Estimates for ideal, clean interfaces

According to ML-predicted r2SCAN+rVV10, I41md NbAs(101) on Fm-3m Ir(110) has an ideal work of separation of 4.27 J/m^2.

At the ML-predicted r2SCAN+rVV10 level, P21212 Pd7Se4(010) on Fm-3m Pb(100) shows an ideal work of separation of 1.75 J/m^2.